Machine-learning estimates, not calculations

When migration of interstitial Pt in CdTe in F-43m (zinc-blende, charge +2) is calculated with ML-r2SCAN, the migration energy is 0.81 eV.
When the +1 state of interstitially diffusing Ti in orthorhombic Si2N2O is calculated with surrogate HSE06, the migration barrier is 0.71 eV.
When interstitial W atoms in charge state +3 in zinc-blende ZnS is calculated with estimated r2SCAN, the migration barrier is 1.34 eV.
When As on the Ga site paired with a Ga vacancy [-1] in β-Ga2O3 is calculated with ML-estimated r2SCAN, the hopping barrier for long-range diffusion is 3.22 eV.
We ran estimated r2SCAN on the interstitial Nb atom in charge state +3 in InP (zinc-blende) and found that its diffusion barrier is 1.51 eV.
When Sc migration by the vacancy mechanism in NiSi2 in Fm-3m (fluorite-type, on Si's site, paired with a vacancy of Si) is calculated with ML-estimated r2SCAN, the migration energy is 1.84 eV.
When interstitially diffusing Mn with charge 0 in rhombohedral LaAlO3 is calculated with ML-predicted r2SCAN, the diffusion barrier is 0.96 eV.
When Pt on interstitial sites in the +2 charge state in MgO (rock-salt) is calculated with ML-r2SCAN, the activation energy for migration is 1.37 eV.